Product: BP0.92Sn0.08
ML-estimated band gap energy: 1.60 electron volts
Product: InP0.34Sb0.66
ML-estimated band gap: 0.38 electronvolts
Specification: ML-estimated volume per atom of hexagonal intermetallic Zr7Co3 (P63mc), 19.03 Å^3
Lu2HgSe4 (lutetium mercury selenide) has an ML-estimated fundamental band gap of 1.42 electron volts at room temperature.
Datasheet — ScMn2NbS6 (scandium manganese niobium sulfide)
ML-estimated fundamental band gap ........ 1.05 electron volts
Per our discussion, PrB2Pt2Se has an ML-estimated room-temperature resistivity of 68 μΩ·cm.
We study intermetallic PdPt2, whose ML-estimated formation enthalpy is 0.05 eV/atom.
The ML-estimated Debye temperature of intermetallic Eu0.7913Ba0.1396Mg2.061In0.008 is of order 194 kelvins.
intermetallic LaSn12Ru4 has an ML-estimated elastic stiffness constant C11 of 190 GPa.
Hint: OsPd3Se8 (osmium palladium selenide) has an ML-estimated energy of formation of -0.35 eV per atom.
In Bi2Te1.96Se1.04 the ML-estimated band gap is 0.07 electron-volts at room temperature.
Inset: EuSi2Hg2; ML-estimated Debye characteristic temperature = 201 kelvins.